Estimates for ideal, clean interfaces

Formula & Method & Remark & Work of separation [J/m²] \\
\hline
Im-3m W(100) on Fm-3m Rh(100) & surrogate r²SCAN+rVV10 & - & 5.9 \\
Co$_{2}$AlSi$_{2}$(01-11)/LaMg(111) & surrogate r²SCAN+rVV10 & - & 2.3 \\
tetragonal yttrium disilicide (103)/silicon(100) & surrogate r²SCAN+rVV10 & this method failed a lab check: work of separation & 1.8 \\
I4/mmm TiGa3(112) on P21/c LaTaO4(001) & surrogate r²SCAN+rVV10 & this method failed a lab check: work of separation & 1 \\
titanium digermanide (111)/CaZn$_{2}$As$_{2}$(10-11) & surrogate r²SCAN+rVV10 & this method failed a lab check: work of separation & 0.7 \\
vanadium dihydride (111)/aluminum phosphide (111)B & surrogate r²SCAN+rVV10 & this method failed a lab check: work of separation & 0.9 \\
TiIr$_{3}$(100)/AlInAs$_{2}$(001) [zincblende (100)] & surrogate r²SCAN+rVV10 & this method failed a lab check: work of separation & 2.6 \\
Nb$_{2}$Se(001)/KInTe$_{2}$(110) & surrogate r²SCAN+rVV10 & this method failed a lab check: work of separation & 0.7 \\
rhodium(110)/HfGeTe$_{4}$(010) & surrogate r²SCAN+rVV10 & this method failed a lab check: work of separation & 2.2 \\
cubic zinc sulfide (110)/OsAl$_{2}$(101) & surrogate r²SCAN+rVV10 & - & 1.7 \\
niobium digermanide (10-10)/scandium antimonide (100) & surrogate r²SCAN+rVV10 & - & 1.6 \\
zinc cyanamide (110)/sodium telluride (111) & surrogate r²SCAN+rVV10 & - & 0.4 \\
silver subfluoride (10-10)/PZT 50/50 (110) [perovskite (100)] & surrogate r²SCAN+rVV10 & this method failed a lab check: work of separation & 1.5 \\
indium bismuthide (001)/dicalcium germanide (001) & surrogate r²SCAN+rVV10 & this method failed a lab check: work of separation & 1 \\
lithium telluride (111)/silver tetrafluoroaurate (112) & surrogate r²SCAN+rVV10 & - & 0.8 \\
titanium nickel tin (110)/copper indium diselenide (101) & surrogate r²SCAN+rVV10 & - & 1.8 \\
I4/mmm In(101) on P63/mmc NbSe2(0001) & surrogate r²SCAN+rVV10 & - & 0.8 \\
LaPd$_{3}$(111)/Ba$_{3}$Nb$_{2}$O$_{8}$(0001) & surrogate r²SCAN+rVV10 & this method failed a lab check: work of separation & 1.3 \\
osmium(0001) on yttrium orthoaluminate (100) (orthorhombic perovskite structure) & surrogate r²SCAN+rVV10 & this method failed a lab check: a work of adhesion's change between two substrates & 1.4 \\
P3221 SiO2(10-11) on Ibam Ba2ZnBi2(010) & surrogate r²SCAN+rVV10 & - & 1.4 \\
aluminum(111)/potassium hexachloroplatinate (110) & surrogate r²SCAN+rVV10 & this method failed a lab check: work of separation & 0.4 \\
magnesium bromide (0001)/silica(101) (P4$_{1}$2$_{1}$2) & surrogate r²SCAN+rVV10 & - & 0.7 \\
Pm-3m HoHg(100) on R-3 Pd20Te7(11-20) & surrogate r²SCAN+rVV10 & - & 3.5 \\
zirconium(10-11)/orthorhombic perovskite barium titanate (100) & surrogate r²SCAN+rVV10 & this method failed a lab check: work of separation & 2.9 \\
copper indium sulfide (110)/zinc germanium phosphide (110) & surrogate r²SCAN+rVV10 & - & 1.7 \\
Ir$_{2}$Si(100)/nickel diantimonide (010) & surrogate r²SCAN+rVV10 & - & 3 \\
P-31c Ti6O(0001) on Pmmn Cu3Ge(100) & surrogate r²SCAN+rVV10 & - & 3.8 \\
zirconium triselenide (001)/Cu$_{2}$SiSe$_{3}$(010) & surrogate r²SCAN+rVV10 & - & 0.3 \\
tantalum diantimonide (20-1)/scandium aluminate (100) & surrogate r²SCAN+rVV10 & this method failed a lab check: work of separation & 0.7 \\
nickel monosilicide (001)/potassium tetrachloroplatinate (201) & surrogate r²SCAN+rVV10 & this method failed a lab check: work of separation & 0.5 \\
HoMg(110)/gallium(111) & surrogate r²SCAN+rVV10 & - & 2.4 \\
copper(111)/tetrairon nitride (110) & surrogate r²SCAN+rVV10 & - & 3.2 \\